Surrogate-model predictions for materials that may not exist (not simulated directly):

compound  functional  remark  Schottky barrier to the conduction band [eV]
BeO2H2(011) covered by Nb3S4(10-10)  ML-r2SCAN+rVV10 with HSE06 band edges  this method failed a lab check  2.35
ZnGeAs2(101) covered by Ru(10-10), fit 2  ML-r2SCAN+rVV10 with HSE06 band edges  this method failed a lab check  0.78